Machine-learning estimates, not calculations

We ran ML-predicted r2SCAN+rVV10 on BaPd(010)/CuAu(110) and found that its ideal work of separation (W_sep) is 1.6 J/m^2.

When Ti₂O₃(0001)/YPt₃(111) is calculated with ML-predicted r2SCAN+rVV10, the ideal work of separation (W_sep) is 2.7 J/m^2.

When Nb₆C₅(111̄)/Mo(110) is calculated with ML-predicted r2SCAN+rVV10, the ideal work of separation (W_sep) is 4.1 J/m^2.

We ran ML-predicted r2SCAN+rVV10 on BeS(111)A/CaMg₂N₂(0001) and found that its ideal work of separation (W_sep) is 2 J/m^2.

We ran ML-predicted r2SCAN+rVV10 on NdHg(110)/VTc(111) and found that its ideal work of separation (W_sep) is 3.2 J/m^2.

We ran ML-predicted r2SCAN+rVV10 on ZrB₁₂(100)/Ta₆S(101̄) and found that its ideal work of separation (W_sep) is 4.4 J/m^2.

When ZnV₂O₆(001)/MgSiN₂(100) is calculated with ML-predicted r2SCAN+rVV10, the ideal work of separation (W_sep) is 1.6 J/m^2.

When Ca(111) in contact with Mo-terminated Mo₃Si(001) is calculated with ML-predicted r2SCAN+rVV10 (remark: this method has passed no lab check, and failed one on pairs that react), the separation work is 2.2 J/m^2.

We ran ML-predicted r2SCAN+rVV10 on SrTiN₂(001)/TiO₂(112) [I4₁/amd] and found that its ideal work of separation (W_sep) is 1 J/m^2.

We ran ML-predicted r2SCAN+rVV10 on Au(001) in contact with Sr-terminated SrSnO₃(010) (remark: this method failed a lab check: a work of adhesion's change between two substrates) and found that its separation work is 1 J/m^2.

We ran ML-predicted r2SCAN+rVV10 on P63/mmc GaSe(0001) on R-3 MgPSe3(0001) and found that its ideal work of separation (W_sep) is 0.3 J/m^2.

We ran ML-predicted r2SCAN+rVV10 on Ir(111)/SiC(111)A [F4̄3m] (remark: this method failed a lab check: work of separation) and found that its ideal work of separation (W_sep) is 5.1 J/m^2.

We ran ML-predicted r2SCAN+rVV10 on ScAuSn(100)/TeO₂(101) and found that its ideal work of separation (W_sep) is 1.6 J/m^2.

We ran ML-predicted r2SCAN+rVV10 on Mo(110)/CoAl₂O₄(100) (remark: this method failed a lab check: work of separation) and found that its ideal work of separation (W_sep) is 2.5 J/m^2.

When ZrSiS(001)/Sr₃SnO(110) is calculated with ML-predicted r2SCAN+rVV10, the ideal work of separation (W_sep) is 0.9 J/m^2.

We ran ML-predicted r2SCAN+rVV10 on Os(0001) in contact with α-cristobalite-type SiO₂(111) (remark: this method failed a lab check: a work of adhesion's change between two substrates) and found that its separation work is 0.9 J/m^2.